Values estimated by a neural network (not simulated directly).

formula; symmetry; case; theory; remark; result
SrZnSi (strontium zinc silicide); P63/mmc; -; ML-DFT (r2SCAN); without LO-TO splitting; highest optical phonon frequency at Γ 281 cm^-1
La6As5; C2/m; (131) surface; ML-DFT (r2SCAN); -; E_vac − EF 3.0 eV
RuWF; Imma; (010) surface; ML-DFT (r2SCAN); -; E_vac − EF 4.6 eV
amorphous SiO2/HfO2 with an oxide layer of 50% Li and 50% V; -; -; ML-DFT (r2SCAN); "a learned potential made the glass; this method failed a lab check; the HfO2 is largely crystalline"; threshold voltage shift -0.72 V
SnWF5 (tin tungsten fluoride); C2/c; -; ML-r²SCAN+U; -; ΔHf -2.5 eV/atom
TaSi2(10−11) covered by Al3Sc(111); -; -; ML-r²SCAN+rVV10; this method failed a lab check; interfacial work of separation 2.7 J m⁻²
CaBeSe2; Pna21; (010) surface; ML-r²SCAN+rVV10; -; valence band maximum below the vacuum level 5.6 eV
Ba0.5Pb0.5TiO3/KTa0.5Sb0.5O3 on KTaO3(001); -; -; an ML model of a dielectric-dependent hybrid+SOC; this method failed a lab check; barrier height for holes going from the first layer to the second layer 1.3 eV
Mg4SnPd10Pt2; P42/mmc; -; ML-DFT (r2SCAN); -; unscreened plasma frequency 4.0 eV
V6CdAs (vanadium cadmium arsenide); Pm-3; (111) facet; ML-DFT (r2SCAN); -; E_surf 2.0 J m⁻²
CrSiMoO5; P63/mmc; -; ML-DFT (r2SCAN); -; estimated E_gap 0.8 eV
Ag-Au-Zn compound AgAu6Zn3; P21/m; (101) facet; ML-DFT (r2SCAN); -; E_surf 0.9 J m⁻²
Sr2O2(O2); C2/m; (11-1) facet, from the bulk band edges; ML-DFT (r2SCAN); -; valence band maximum below the vacuum level 4.5 eV
ScNiGa2/c-BN(001); -; -; ML-r²SCAN with HSE06 band edges; this method failed a lab check; n-type SBH 3.1 eV
monolayer MoS2 on Hf(10-10); -; -; ML-r²SCAN+rVV10; -; unrelaxed W_sep 3.6 J m⁻²
Rb4ThMo4O16; I41/a; (101) surface, from the bulk band edges; ML-DFT (r2SCAN); -; valence band maximum below the vacuum level 6.7 eV